Surrogate-model predictions (not simulated directly)

ML-r2SCAN run on PdRh2S4 in Fd-3m, cubic, neutral vacant Pd site, Pd-rich growth conditions finished: formation energy = 1.50 eV
ML-r²SCAN+rVV10 run on Ni2BiTe2 in P63/mmc, neutral Bi vacancy, Bi-rich finished: formation energy = 2.17 eV
ML-r2SCAN run on C18H10CuN4O4 in P-1, triclinic, neutral vacant O site, O-rich growth conditions finished: formation energy = 2.88 eV
ML-r2SCAN run on Ca4Yb3Eu6O12 in Pm, monoclinic, neutral vacant O site, O-rich growth conditions finished: formation energy = 6.69 eV
ML-r2SCAN run on YMo15C8 in P1, triclinic, neutral vacant Mo site, Mo-rich growth conditions finished: formation energy = 1.87 eV
ML-r2SCAN run on Y4IrSe3 in Cmmm, orthorhombic, neutral vacant Ir site, Ir-rich growth conditions finished: formation energy = 1.90 eV
ML-r²SCAN+U run on Sm4Ni3S10 in Cmce, orthorhombic, neutral vacant Ni site, Ni-rich growth conditions finished: formation energy = 1.27 eV
ML-r²SCAN+U run on Bi2Fe2O5 in P3, trigonal, neutral vacant O site, O-rich growth conditions finished: formation energy = 3.23 eV